Properties predicted by machine learning.

Ca3Mg6Zn2Ni6Ag11 (Pmma, #51); ML-r²SCAN; single-crystal elastic constant C66 36 GPa
Nb2Te10PtW (C2); ML-r2SCAN+rVV10; single-crystal elastic constant C66 18 GPa
intermetallic Ga2Pd2RhAu (P4/mmm, #123); ML-r²SCAN; single-crystal elastic constant C66 59 GPa
Zr2InAl (P4/mmm); ML-r²SCAN; single-crystal elastic constant C66 51 GPa
CsThB4Se3S4Br3 (P-1, #2); ML-r2SCAN+rVV10; single-crystal elastic constant C66 9 GPa
GaBSb2 (P-4m2); ML-r2SCAN+rVV10 and r2SCAN; single-crystal elastic constant C66 48 GPa
intermetallic MgNiZr (Imma, #74); ML-r²SCAN; single-crystal elastic constant C66 37 GPa
intermetallic SrRuSn2 (P2_1/m, #11); ML-r²SCAN; single-crystal elastic constant C66 30 GPa
Ca3SiTc2IrO12 (P2_1, #4); ML-r²SCAN; single-crystal elastic constant C66 76 GPa
CuInSn2S4 (copper indium tin sulfide) (P2_1, #4); ML-r2SCAN+rVV10 and r2SCAN; single-crystal elastic constant C66 23 GPa
La4ScAs5 (lanthanum scandium arsenide) (I4/m, #87); ML-r2SCAN+rVV10; single-crystal elastic constant C66 47 GPa
Sc5RuPt4 (P4/mmm); ML-r²SCAN; single-crystal elastic constant C66 60 GPa
ErSiB12N2 (C2/m, #12); ML-r²SCAN; single-crystal elastic constant C66 183 GPa
TaMoSi (Amm2); ML-r²SCAN; single-crystal elastic constant C66 154 GPa
La2NiGe2 (lanthanum nickel germanide) (C2/m, #12); ML-r²SCAN; single-crystal elastic constant C66 39 GPa
Ta2CoP (tantalum cobalt phosphide) (P2_1/m, #11); ML-r²SCAN; single-crystal elastic constant C66 153 GPa
Li6Lu2Te4S11Cl6 (P2_1, #4); ML-r²SCAN; single-crystal elastic constant C66 14 GPa
intermetallic Sr2AuAg3 (Fmmm, #69); ML-r²SCAN; single-crystal elastic constant C66 21 GPa
TlTeH (Fmm2); ML-r2SCAN+rVV10; single-crystal elastic constant C66 9 GPa
LaCo2H3 (lanthanum cobalt hydride) (Pnma, #62); ML-r²SCAN; single-crystal elastic constant C66 49 GPa
ScV10SiRu10 (P4/mmm, #123); ML-r²SCAN; single-crystal elastic constant C66 103 GPa
AgZnAl4 (I4/mcm); ML-r²SCAN; single-crystal elastic constant C66 37 GPa
CaCl4Al5 (P4/mmm, #123); ML-r²SCAN; single-crystal elastic constant C66 26 GPa
Ba2Sc2Sn (C2/m); ML-r²SCAN; single-crystal elastic constant C66 18 GPa
Mg14MnVO16 (magnesium manganese vanadium oxide) (P4/mmm, #123); ML-r2SCAN+U; single-crystal elastic constant C66 142 GPa
intermetallic TaIr2 (Imma, #74); ML-r²SCAN; single-crystal elastic constant C66 177 GPa
RbBi3P6O20 (C2221); ML-r²SCAN; single-crystal elastic constant C66 34 GPa
Cs3BS3 (P2_1/c, #14); ML-r2SCAN+rVV10; single-crystal elastic constant C66 9 GPa
CrGaSi2 (chromium gallium silicide) (Cmcm, #63); ML-r²SCAN; single-crystal elastic constant C66 92 GPa
Ce3ScSe4 (cerium scandium selenide) (Cmmm, #65); ML-r2SCAN+rVV10; single-crystal elastic constant C66 21 GPa
SrCaLa3Y3Ge12 (P4/mmm, #123); ML-r²SCAN; single-crystal elastic constant C66 38 GPa
Si5TiSb2 (I4/mcm, #140); ML-r²SCAN; single-crystal elastic constant C66 53 GPa